Output of a DFT surrogate (not simulated directly):

P4/mmm K2PtCl4(111) on P21/m Bi2In4S9(101), fit 2 by ML-r2SCAN+rVV10 with HSE06 band edges → barrier height for holes going from K2PtCl4 to Bi2In4S9 -0.9 eV
Pd6ScO8Cl in Fm-3m, no. 225 by ML-r2SCAN meta-GGA → Drude plasma frequency 0.8 eV
TlPSeS2 in Immm, no. 71 by ML-r2SCAN+rVV10 → mh 1.0 m_0
glassy In16.9W8.8Sn5.1Ga3O66.3 by ML-r2SCAN meta-GGA (remark: a learned potential made the glass) → static k value 15
P-43m Cu3NbSe4(100) on I-43d Bi4Ge3O12(100) by ML-r2SCAN+rVV10 (remark: this method failed a lab check) → W_sep 0.6 J m-2
Al0.75Ga0.25Sb/In0.0625Al0.9375As0.375Sb0.625 on InP(001) by ML-HSE06+SOC (remark: this method failed a lab check) → barrier height for electrons going from Al0.75Ga0.25Sb to In0.0625Al0.9375As0.375Sb0.625 0.0 eV
NbSe2/1L phosphorene junction by ML-r2SCAN+rVV10 with HSE06 band edges (remark: this method failed a lab check) → ΦBn 1.3 eV
La5In2Sn2 in P-3m1, no. 164 by ML-r2SCAN meta-GGA → Drude plasma frequency 1.9 eV
ScTiTaO6 in P4_2nm, no. 102 by ML-HSE06 hybrid DFT → high-frequency dielectric constant ε∞ 4.9
Cu2CdFeTe2Se2 in C2, no. 5, Te vacancy defect by ML-r2SCAN+rVV10 with HSE06 band edges (remark: further charges may be stable) → acceptor ionization energy (0/-) 0.7 eV
Co11Ni2Ga3 in R-3m, no. 166 by ML-r2SCAN meta-GGA → Drude plasma frequency 5.4 eV
Li3Ca2TaO6 in Fddd, no. 70, (103) face by ML-r2SCAN meta-GGA → IP 4.8 eV